Surrogate-model predictions

ML-r2SCAN+rVV10 gives scheelite-type ZrGeO<sub>4</sub>(112) with an orthorhombic NiSi(011) overlayer (remark: this method failed a lab check: work of separation) a work of interfacial separation of 1.9 J/m^2.

ML-r2SCAN+rVV10 gives P6/mmm HfB2(10-11) on Pm-3m SrMg(100) a work of interfacial separation of 2.2 J/m^2.

ML-r2SCAN+rVV10 gives tetragonal Cu<sub>2</sub>CdGeSe<sub>4</sub>(001) with a tetragonal ZrSiS(001) overlayer (remark: this method failed a lab check: work of separation) a work of interfacial separation of 0.4 J/m^2.

ML-r2SCAN+rVV10 predicts that hexagonal Ti(0001) with an orthorhombic ScGe(010) overlayer has a work of interfacial separation of 2.8 J/m^2.

ML-r2SCAN+rVV10 gives antifluorite Ir<sub>2</sub>P(111) with a tetragonal TaAs(103) overlayer a work of interfacial separation of 2.7 J/m^2.

ML-r2SCAN+rVV10 predicts that cubic ScAl<sub>3</sub>(110) with a cubic Ca(110) overlayer has a work of interfacial separation of 1.9 J/m^2.

ML-r2SCAN+rVV10 gives Pm-3m PrCd(100) on Fm-3m Au(111) a work of interfacial separation of 3 J/m^2.

ML-r2SCAN+rVV10 gives In(101) on Ti2N(111) (anti-rutile structure) (remark: this method has passed no lab check, and failed one on pairs that react) a work of separation (WoS) of 1.9 J/m^2.

ML-r2SCAN+rVV10 gives orthorhombic BaAg<sub>2</sub>(121) with a cubic LaSe(100) overlayer a work of interfacial separation of 0.9 J/m^2.

ML-r2SCAN+rVV10 gives Fm-3m Co2MnAl(100) on Cmcm YSi(001) a work of interfacial separation of 3 J/m^2.

ML-r2SCAN+rVV10 predicts that P2/c YTaO4(001) on Fm-3m CaF2(110) has a work of interfacial separation of 1 J/m^2.

ML-r2SCAN+rVV10 predicts that half-Heusler ZrCoBi(100) with an orthorhombic ZrGe<sub>2</sub>(010) overlayer (remark: this method failed a lab check: work of separation) has a work of interfacial separation of 2.9 J/m^2.

ML-r2SCAN+rVV10 gives tetragonal Zr<sub>3</sub>Te(101) with a monoclinic Co<sub>2</sub>Al<sub>9</sub>(101) overlayer a work of interfacial separation of 2.7 J/m^2.

ML-r2SCAN+rVV10 gives 6H SiC(0001)B with a cubic DyH<sub>2</sub>(111) overlayer (remark: this method failed a lab check: work of separation) a work of interfacial separation of 3.3 J/m^2.

ML-r2SCAN+rVV10 predicts that monoclinic TiS<sub>3</sub>(001) with an orthorhombic Si<sub>2</sub>CN<sub>4</sub>(100) overlayer has a work of interfacial separation of 0.3 J/m^2.

ML-r2SCAN+rVV10 gives hexagonal CaAgAs(10-10) with a fcc Ni(111) overlayer (remark: this method failed a lab check: work of separation) a work of interfacial separation of 2.6 J/m^2.

ML-r2SCAN+rVV10 gives cubic CuCl(100) with a cubic LuPd(100) overlayer (remark: this method failed a lab check: work of separation) a work of interfacial separation of 2.8 J/m^2.

ML-r2SCAN+rVV10 gives Pm-3m HoHg(110) on Fd-3m HfMo2(100) a work of interfacial separation of 3.2 J/m^2.

ML-r2SCAN+rVV10 gives IrO<sub>2</sub>(101) with a Ti(0001) overlayer (remark: this method has passed no lab check, and failed one on pairs that react) a work of separation (WoS) of 7 J/m^2.

ML-r2SCAN+rVV10 gives spinel ZnCr<sub>2</sub>O<sub>4</sub>(100) with a Heusler Co<sub>2</sub>MnGe(100) overlayer (remark: this method failed a lab check: work of separation) a work of interfacial separation of 2.8 J/m^2.

ML-r2SCAN+rVV10 predicts that Al(001) on RuO2(101) (rutile structure) (remark: this method has passed no lab check, and failed one on pairs that react) has a work of separation (WoS) of 4.2 J/m^2.

ML-r2SCAN+rVV10 predicts that monoclinic Cu<sub>2</sub>SiS<sub>3</sub>(010) with a monoclinic Ga<sub>4</sub>GeO<sub>8</sub>(001) overlayer has a work of interfacial separation of 0.9 J/m^2.

ML-r2SCAN+rVV10 gives orthorhombic Sb<sub>2</sub>S<sub>3</sub>(100) with an antifluorite Rh<sub>2</sub>P(100) overlayer (remark: this method failed a lab check: work of separation) a work of interfacial separation of 2.6 J/m^2.

ML-r2SCAN+rVV10 gives cubic Ca<sub>3</sub>SnO(110) with a cubic K<sub>2</sub>SnCl<sub>6</sub>(110) overlayer a work of interfacial separation of 1.4 J/m^2.

ML-r2SCAN+rVV10 predicts that I4/mcm TiSb2(110) on Fm-3m Co2MnGa(110) has a work of interfacial separation of 2.6 J/m^2.

ML-r2SCAN+rVV10 gives tetragonal Ni<sub>2</sub>B(110) with a perovskite Ti<sub>3</sub>AlC(100) overlayer a work of interfacial separation of 4.2 J/m^2.

ML-r2SCAN+rVV10 gives hexagonal LiPd(10-10) with a cubic LaRu<sub>2</sub>(110) overlayer a work of interfacial separation of 3.1 J/m^2.

ML-r2SCAN+rVV10 gives A15 Cr<sub>3</sub>Si(100) with a monoclinic ZrTe<sub>3</sub>(001) overlayer a work of interfacial separation of 1.7 J/m^2.

ML-r2SCAN+rVV10 predicts that tetragonal ZrO<sub>2</sub>(001) with a tetragonal HfH<sub>2</sub>(101) overlayer (remark: this method failed a lab check: work of separation) has a work of interfacial separation of 1.7 J/m^2.

ML-r2SCAN+rVV10 predicts that tetragonal Zr<sub>5</sub>Te<sub>4</sub>(100) with a tetragonal MoSi<sub>2</sub>(110) overlayer has a work of interfacial separation of 1.1 J/m^2.

ML-r2SCAN+rVV10 gives W<sub>2</sub>C(111) with an Al(111) overlayer (remark: this method has passed no lab check, and failed one on pairs that react) a work of separation (WoS) of 3.2 J/m^2.

ML-r2SCAN+rVV10 gives C15 YNi<sub>2</sub>(100) with a cubic YbHg(100) overlayer a work of interfacial separation of 2.7 J/m^2.